{"formula": "cubic Hg3Te2Br2", "sg": "I2_13", "xc": "ML-r²SCAN and r²SCAN+rVV10", "low-frequency dielectric constant": 19.2}
{"formula": "bilayer PdCl4", "xc": "ML-r²SCAN+rVV10", "remark": "this method failed a lab check", "reversible work of separation per unit interface area [J m-2]": 0.232}
{"formula": "rhombohedral Rh2Au2Zn3", "sg": "R-3m", "xc": "ML-DFT (r2SCAN)", "direction-averaged coefficient of linear thermal expansion (CLTE) at room temperature [ppm/°C]": 14.2}
{"formula": "amorphous Si75Al17Ti8 oxide", "xc": "ML-DFT (r2SCAN)", "remark": "a learned potential made the glass", "per-atom formation energy [eV atom⁻¹]": -2.95}